Surrogate-model predictions

## tetragonal Mo₅Si₃(110)/L12 Ni₃Si(110) stack
estimated r²SCAN+rVV10 results
work of separation: 5.18 J/m2